According to ML-r2SCAN meta-GGA, LiCu24Sc7 in Imm2 has a B0 of 120 GPa.
According to ML-r2SCAN meta-GGA, Sr2Al2Ge2Te in R-3m has a shear modulus of elasticity of 34.4 GPa.
At the ML-r2SCAN meta-GGA level, Ca2RhGe in Amm2 shows a B0 of 53 GPa.
At the ML-r2SCAN meta-GGA level, CaMg3(TeO3)4 in P-1 (remark: without LO-TO splitting) shows a highest phonon wavenumber at q = 0 (without LO–TO splitting) of 784 cm^-1.